A fitted model's guesses for real and hypothetical materials (not calculations)

Formula	Symmetry	Method	Remark	Result
Zr3AlN2	P63/mmc	ML-r2SCAN	-	average interband ε₂ between 800 and 2500 nm 34.6
amorphous Ta81Te14Hf5 oxide	-	ML-r²SCAN+rVV10	a learned potential made the glass	average cation coordination 5.46
ZnIn2Ni2	Immm, no. 71	ML-r2SCAN	-	width of the photon-energy range with hyperbolic dispersion 0.000 eV
ZnCaSr4O6	Imm2, no. 44	ML-r2SCAN	-	piezoelectric voltage constant g_33 maximized over crystal orientation 47 mV m/N
amorphous Zr41Al31Hf16W12 oxynitride with 20% N	-	ML-r²SCAN+rVV10	a learned potential made the glass	average distance between bonded atoms 2.041 Å
Bi2GaKRb2	Ibam, no. 72	ML-r²SCAN + spin-orbit coupling	-	conduction-electron spin splitting 0.0 meV
In6PtSi2F9	Fm-3m, no. 225	ML-r2SCAN	-	first-order pressure coefficient of the electronic gap 6 meV/GPa
CrCaBaO3	C2/m, no. 12	ML-r2SCAN	-	F_vib(298 K) 16 meV atom⁻¹